Estimated by a model fitted to DFT

Calculations on Cmc21 MoP2(111) on Fm-3m Cu(111) with estimated r2SCAN+rVV10 yield a work of separation of 2.72 J/m2.
Calculations on P42/mnm MoO2(001) on Fm-3m BaS(100) with estimated r2SCAN+rVV10 (remark: this method failed a lab check: work of separation) yield a work of separation of 0.9 J/m2.
With estimated r2SCAN+rVV10, we obtain for I41/amd WB(001) on Fm-3m CoSi2(111) a work of separation of 3.51 J/m2.
Calculations on trigonal PtSe2(0001) on a rhombohedral Sb2Te3(0001) substrate with estimated r2SCAN+rVV10 (remark: this method failed a lab check: work of separation) yield a work of separation of 0.31 J/m2.
Calculations on P42/mnm TaO2(100) on F-43m CdS(111)B with estimated r2SCAN+rVV10 (remark: this method failed a lab check: work of separation) yield a work of separation of 0.42 J/m2.
With estimated r2SCAN+rVV10, we obtain for tetragonal Mo3B2(100) on a rhombohedral LiCoO2(10-14) substrate (remark: this method failed a lab check: work of separation) a work of separation of 2.67 J/m2.
Calculations on C15 PrPt2(100) on a FeB-type ZrGe(110) substrate with estimated r2SCAN+rVV10 yield a work of separation of 3.02 J/m2.
Calculations on Pd(111) on ZrO2-ended BaZrO3(001) (cubic perovskite structure) with estimated r2SCAN+rVV10 (remark: this method failed a lab check: a work of adhesion's change between two substrates) yield a work of separation of 1.39 J/m2.
Calculations on orthorhombic GeSe(100) on a tetragonal GeO2(100) substrate with estimated r2SCAN+rVV10 yield a work of separation of 0.36 J/m2.
Calculations on tetragonal Pt2Si(101) on a cubic Si(110) substrate with estimated r2SCAN+rVV10 (remark: this method failed a lab check: work of separation) yield a work of separation of 2.88 J/m2.
With estimated r2SCAN+rVV10, we obtain for A15 Cr3Si(110) on a cubic ScS(100) substrate a work of separation of 2.99 J/m2.
Calculations on P-6m2 NbN(10-12) on Fm-3m Co2FeAl(100) with estimated r2SCAN+rVV10 yield a work of separation of 4.67 J/m2.
Calculations on cubic YZn(110) on a hexagonal close-packed Os(0001) substrate with estimated r2SCAN+rVV10 yield a work of separation of 3.91 J/m2.
With estimated r2SCAN+rVV10, we obtain for orthorhombic CaAg(001) on an orthorhombic VB(010) substrate a work of separation of 2.19 J/m2.
Calculations on a film of Bi(0001) on TiAl-terminated antiperovskite-type Ti3AlN(111) with estimated r2SCAN+rVV10 (remark: this method has passed no lab check, and failed one on pairs that react) yield a work of separation of 1.38 J/m2.
With estimated r2SCAN+rVV10, we obtain for Pm-3m MgAu(110) on Fm-3m Pt(110) a work of separation of 3.41 J/m2.